Calculated results with some random noise added

## polar orthorhombic HfO2, nitrogen in place of one oxygen atom paired with tantalum replacing a hafnium atom
approximate HSE06 results
ε(+3/+2) measured down from the conduction band edge: 4.97 eV